Rough figures, taken from calculations and perturbed at random.

If you need the impurity segregation energy from the bulk for gallium replacing silicon at site 3 (surrounded by 2 Ti and 3 Si) in atomic plane 1 of sample 15 of an amorphous Ti0.50Si0.50 contact on silicon, approximate r2SCAN (Ansatz, on VASP's structure) gives about -0.81 eV.
The approximate r2SCAN (Ansatz, on VASP's structure, k points: 4) data give the impurity segregation energy from the bulk for a substitutional selenium impurity at the a-Ti0.33(Si,Ge)0.67-on-Si0.5Ge0.5 contact (sample 4, atomic plane 3, Si site 2, first shell of 1 Ge and 3 Si) as -1.1 eV.
In this work, the impurity segregation energy from the bulk for Al for Si in plane 1 (site 5, with 1 Ti and 4 Si as neighbours) at a contact of amorphous Ti0.50Si0.50 on Si, wide sample 6 at the approximate r2SCAN (Ansatz, on VASP's structure) level is -1.09 eV.
For interstitial Sb in the amorphous film of an a-Ti0.50Si0.50/Si contact (site 1, 4 Ti and 5 Si neighbors, sample 23), approximate r2SCAN (Ansatz, unrelaxed, k points: 2, spin orbit: False) gives the impurity segregation energy from the bulk as 0.17 eV.
Q: What is the approximate HSE06+SOC impurity segregation energy from the bulk for B substituting for Si in the amorphous Ti0.50(Si,Ge)0.50 film of a contact to Si0.5Ge0.5 (sample 4, site 8, 6 Ti and 2 Si neighbors)? A: -0.1 eV.
Approximate r2SCAN (VASP, relaxed) predicts the impurity segregation energy from the bulk for the P-for-Ge substitution at site 4 in plane 1 of the a-Ti0.50(Si,Ge)0.50-on-Si0.5Ge0.5 contact (coordination 1 Ti + 1 Ge + 2 Si, sample 15) to be -1.19 eV.
Entry for sample 14 of the contact of amorphous Ti0.50Si0.50 on silicon with Si replaced by Al at plane 2, site 1 (4 Si neighbours): approximate r2SCAN (VASP, relaxed) impurity segregation energy from the bulk = about -0.86 eV.
For a system consisting of Sn for Si in plane 4 (site 3, with 4 Si as neighbours) at a contact of amorphous Ni0.50Si0.50 on Si, sample 4, the approximate r2SCAN (VASP, relaxed) impurity segregation energy from the bulk is 0.21 eV.
Going by approximate r2SCAN (VASP, relaxed), the impurity segregation energy from the bulk for In for Si in plane 4 (site 2, with 4 Si as neighbours) at a contact of amorphous Ti0.50Si0.50 on Si, sample 3 should be about -0.84 eV.
Approximate r2SCAN (Ansatz, on VASP's structure) | As substituting for Si on the film side of the interface between Si and amorphous Ti0.50Si0.50 (sample 15, site 8, coordinated by 7 Ti and 2 Si) | impurity segregation energy from the bulk | -1.3 eV
Note that the approximate r2SCAN (VASP, relaxed, spin orbit: False) impurity segregation energy from the bulk for a substitutional antimony impurity at the a-Ti0.50(Si,Ge)0.50-on-Si0.5Ge0.5 contact (sample 2, atomic plane 4, Si site 1, first shell of 1 Ge and 3 Si) is about -0.26 eV.
If approximate r2SCAN (VASP, relaxed) is used for substitutional C on Si site 6 (6 Ti, 1 Ge and 1 Si neighbors) in the amorphous Ti0.33(Si,Ge)0.67 contact layer on Si0.5Ge0.5 (sample 2), the resulting impurity segregation energy from the bulk is about -0.93 eV.
Modelling Al for Si in plane 3 (site 3, with 4 Si as neighbours) at a contact of amorphous Ti0.50Si0.50 on Si, wide sample 3 with approximate HSE06+SOC, one finds that the impurity segregation energy from the bulk is about -1.3 eV.
The approximate r2SCAN (VASP, relaxed) number for the impurity segregation energy from the bulk of interstitial C in the amorphous film of an a-Ti0.50Si0.50/Si contact (site 3, 1 Ti and 4 Si neighbors, sample 11) is -0.5 eV.
The table lists the approximate r2SCAN (Ansatz, on VASP's structure) impurity segregation energy from the bulk for C for Si in plane 3 (site 2, with 2 Ge and 2 Si as neighbours) at a contact of amorphous Ti0.62(Si,Ge)0.38 on Si0.5Ge0.5, sample 1 as -0.14 eV.
Question: For the selenium dopant occupying germanium site 2, surrounded by 5 Ti, 2 Ge and 1 Si, in the film of an a-Ti0.50(Si,Ge)0.50-on-Si0.5Ge0.5 contact (sample 2), what is the impurity segregation energy from the bulk in approximate r2SCAN (VASP, relaxed)? Answer: -2.06 eV.
The approximate r2SCAN (Ansatz, on VASP's structure, cutoff ev: 600) impurity segregation energy from the bulk for As for Si in the film (site 1, with 2 Ti and 4 Si as neighbours) at a contact of amorphous Ti0.50Si0.50 on Si, sample 6 is about -0.40 eV.
The value we adopt for the approximate r2SCAN (VASP, relaxed) impurity segregation energy from the bulk of selenium replacing germanium at site 3 (surrounded by 1 Ti and 4 Ge) in atomic plane 2 of sample 1 of an amorphous Ti0.50Ge0.50 contact on germanium is about -1.63 eV.
